These calculated values have been blurred a little, so none is exact.

System: a pair made of tantalum at the tin position and zinc at the tin position in rutile SnO$_{2}$ (P4$_{2}$/mnm); functional: approximate HSE06; binding energy of the complex (neutral defects, energy cost of separating the pair): about 2.9 eV.
Modelling Be in place of Ge or Si at the interface of Si0.5Ge0.5 on Si(001) (1.69×10¹⁴ per cm²) (remark: the alloy is an ordered stand-in) with approximate HSE06, one finds that the E$_{seg}$ (relative to bulk Si$_{0.5}$Ge$_{0.5}$) is about 0.10 eV.
For the segregation energy from bulk Si for interstitial chlorine at the interface of Si$_{0.5}$Ge$_{0.5}$ grown on (001)-oriented silicon (1.69×10¹⁴ atoms/cm²) (remark: the alloy is an ordered stand-in), the approximate r²SCAN value is -0.09 eV.
[approximate r²SCAN] The grain-boundary segregation free energy ΔG$_{seg}$ for Au in Ta at 650 K is -0.79 eV.
The approximate r²SCAN data give the trap level E$_{t}$ − E$_{v}$ (2+/4+) for a pair made of nitrogen at the oxygen position and a lanthanum-site vacancy in hexagonal La$_{2}$O$_{3}$ (P-3m1) (remark: N_O–v_La(+4) may not be converged) as 0.6 eV.
Approximate r2SCAN (Ansatz, on VASP's structure) electron Schottky barrier shift Δφ$_{Bn}$ for S for Si in plane 2 (site 1, with 4 Si as neighbours) at a contact of amorphous Ti0.50Si0.50 on Si, sample 14: -0.07 eV.
For titanium-vacancy-assisted migration of titanium-site hafnium in rutile TiO$_{2}$ (q = -4), approximate HSE06 gives the energy of the highest saddle point for an impurity jump as about 2.29 eV.
In this work, the conduction-band offset (top layer minus the bottom layer) for MgI$_{2}$/SnS$_{2}$ bilayer at the approximate r2SCAN+rVV10 with HSE06 band edges level is about 2.5 eV.
For Cr migration by the vacancy mechanism in TiC (Fm-3m, rock-salt, on Ti's site, paired with a vacancy of Ti) (remark: The search reached its limit of time before it had tried every likely hop, so a lower path is likelier than usual; The C atoms round a vacancy of Ti can bond to each other in many ways, of which a search meets only some), we find the approximate r²SCAN migration barrier for 3D diffusion to be about 6.87 eV.
The approximate HSE06 data give the binding energy of the complex (Fermi energy at the conduction band edge, energy cost of separating the pair) for a pair made of nitrogen at the sulfur position and niobium at the molybdenum position in 2H-MoS$_{2}$ as -0.6 eV.
Result for Sb substituting for Si in atomic layer 2 (site 3, coordinated by 1 Ti, 2 Ge and 2 Si) in sample 2 of an amorphous Ti$_{0.62}$(Si,Ge)0.38 contact on Si$_{0.5}$Ge$_{0.5}$, approximate HSE06 + SOC level, electron Schottky barrier shift Δφ$_{Bn}$: about -0.1 eV.
